Estimated by a model fitted to DFT

[ML-r2SCAN+rVV10] trigonal Ti₂O(0001) grown on hexagonal Pt₂Ge(11-21): ideal work of separation = 5.17 J m⁻²